At the ML-r2SCAN level, SiO2/HfO2 (amorphous, oxide dipole layer with Dy/Nd = 50/50) (remark: a learned potential made the glass; this method failed a lab check; the HfO2 is largely crystalline) shows a threshold voltage shift of -0.49 V.

According to ML-r2SCAN, a-SiO2/(Ac,Ce)O_x/a-HfO2 (interlayer with Ac:Ce = 50:50 and 10.9×10¹⁴ cations cm⁻²) (remark: a learned potential made the glass; this method failed a lab check; the HfO2 is largely crystalline) has a threshold voltage shift of -0.54 V.

At the ML-r2SCAN level, SiO2/HfO2 (amorphous, oxide dipole layer with Ge/Mo = 75/25) (remark: a learned potential made the glass; this method failed a lab check; the HfO2 is largely crystalline) shows a threshold voltage shift of -0.15 V.

At the ML-r2SCAN level, a-SiO2/(Be,Sr)O_x/a-HfO2 (interlayer with Be:Sr = 50:50 and 10.9×10¹⁴ cations cm⁻²) (remark: a learned potential made the glass; this method failed a lab check; the HfO2 is largely crystalline) shows a threshold voltage shift of -0.66 V.

According to ML-r2SCAN, SiO2/HfO2 (amorphous, oxide dipole layer with Ga/V = 75/25) (remark: a learned potential made the glass; this method failed a lab check; the HfO2 is largely crystalline) has a threshold voltage shift of 0.08 V.

At the ML-r2SCAN level, amorphous SiO2/HfO2 with an oxide layer of 75% Li and 25% Mg (remark: a learned potential made the glass; this method failed a lab check; the HfO2 is largely crystalline) shows a threshold voltage shift of -0.75 V.

At the ML-r2SCAN level, amorphous SiO2/HfO2 with an oxide layer of 75% Ge and 25% Be (remark: a learned potential made the glass; this method failed a lab check; the HfO2 is largely crystalline) shows a threshold voltage shift of 0.01 V.

At the ML-r2SCAN level, SiO2/HfO2 (amorphous, oxide dipole layer with V/Eu = 75/25) (remark: a learned potential made the glass; this method failed a lab check; the HfO2 is largely crystalline) shows a threshold voltage shift of -0.26 V.